## Ag2BeS4Si [I-4], substitutional Al on the Si site (AlSi)
ML-r2SCAN with HSE06 band edges results
remark: further charges may be stable
(0/1-) defect level above the top of the valence band: 0.3 eV

## In0.1875Al0.125Ga0.6875As/Al0.625Ga0.375As on GaAs(110)
ML-HSE06 with spin–orbit coupling results
remark: this method failed a lab check
conduction band lineup (Al0.625Ga0.375As measured from In0.1875Al0.125Ga0.6875As): 0.3 eV

## glassy 86.9ZnO-4.7In2O3-8.4SnO2 (mol%)
ML-r2SCAN+rVV10 results
remark: a learned potential made the glass
density ρ: 5.9 g/cm3

## Sr4In2Si2O11 [C2], neutral O vacancy, O-rich
ML-DFT (r2SCAN) results
defect formation energy: 4.6 eV

## Fe2GeN4Zn [I-4]
ML-DFT (r2SCAN) results
hole effective mass: 1.6 mₑ

## SiO2 (10-11) [P3_221] covered by Cu2HgSiTe4 (001) [I-42m], lattice match 2
ML-r2SCAN+rVV10 with HSE06 band edges results
valence band lineup (Cu2HgSiTe4 measured from SiO2): 4.3 eV

## BaC6O3NH2Cl2(01-1) surface [P-1], from the bulk band edges
ML-hybrid DFT (HSE06) results
VBM depth below vacuum: 6.7 eV

## Ho10SiSnS8 [P-3]
ML-r2SCAN, quasi-harmonic to first order results
r²SCAN orientation-averaged coefficient of linear thermal expansion at 300 K: 11 ppm/K

## BiGa(BO3)2 [R-3]
ML-r2SCAN, quasi-harmonic to first order results
r²SCAN orientation-averaged coefficient of linear thermal expansion at 300 K: 6 ppm/K

## Tl (10-10) contact to 1L Bi2Te3
ML-r2SCAN+rVV10 results
energy per unit area to separate the interface into unrelaxed slabs: 0.5 J m-2

## junction between PbHfO3 and CaxPb1−xHfO3 (x = 0.5) (substrate: BaHf0.5Sn0.5O3(001))
an ML model of a dielectric-dependent hybrid with spin–orbit coupling results
remark: this method failed a lab check
valence band lineup (PbHfO3 measured from Ca0.5Pb0.5HfO3): -0.2 eV

## CoSi2 (111) contact to 1L BiOBr
ML-r2SCAN+rVV10 results
energy per unit area to separate the interface into unrelaxed slabs: 0.3 J m-2

## Bi2O6S [C2/c], substitutional Sn on the Bi site (SnBi)
an ML model of the study of a defect (r2SCAN, against HSE06's band edges) results
remark: further charges may be stable
formation energy of the defect with the Fermi level at mid-gap, under growth conditions that favour it: 1.3 eV

## Na4Li2Ni3O6 [P312]
ML-DFT (r2SCAN) results
electronic contribution to the dielectric constant: 4.0

## Sn(NH2)2F2 [C2/m]
ML-r2SCAN+rVV10 results
hole effective mass: 1.7 mₑ

## amorphous W31Se47Sb22
ML-r2SCAN+rVV10 results
remark: a learned potential made the glass
density ρ: 7.9 g/cm3

## film of Ta0.7Ga0.3O2.2 on AlGaAs2
ML-r2SCAN with hybrid band edges results
remark: a learned potential made the glass; this method failed a lab check
conduction band discontinuity (Ta0.7Ga0.3O2.2 relative to AlGaAs2): 0.6 eV

## SiO2/HfO2 (amorphous, oxide dipole layer with Al/Cs = 75/25)
ML-DFT (r2SCAN) results
remark: a learned potential made the glass; this method failed a lab check; the HfO2 is largely crystalline
Vth change: -0.53 V

## Ag2HgS3SiTe [Cm], substitutional N on the S site (NS), in the growth that favours it most
ML-r2SCAN with HSE06 band edges results
remark: further charges may be stable
formation energy with the Fermi level at midgap: 2.7 eV

## melt-quenched amorphous Co59Ir24Mo14C3
ML-DFT (r2SCAN) results
remark: a learned potential made the glass
formation energy per atom: 0.1 eV per atom

## CuKMgTe2 [P3m1]
ML-DFT (r2SCAN) results
heat of formation: -0.8 eV per atom

## P41212 MgAs4(101) on R-3c Al2O3(01-12), fit 2
ML-r2SCAN+rVV10 with HSE06 band edges results
valence band lineup (MgAs4 measured from Al2O3): 3.8 eV

## O8Pb3Ta2 [C2]
ML-r2SCAN+U results
rigidity modulus: 40 GPa

## Sb3Mo on amorphous ZrO2
ML-DFT (r2SCAN) results
remark: a learned potential made the glass; this method failed a lab check
effective work function: 4.6 eV